These calculated values have been blurred a little, so none is exact

{"compound": "monoclinic ZrO2", "space_group": "P21/c", "system": "Ca replacing a Zr atom beside an Al atom occupying a Zr site", "method": "approximate HSE06", "binding energy (attraction positive) for Al_Zr(-1) + Ca_Zr(-2) → Al_Zr–Ca_Zr(-3) [eV]": 0.09}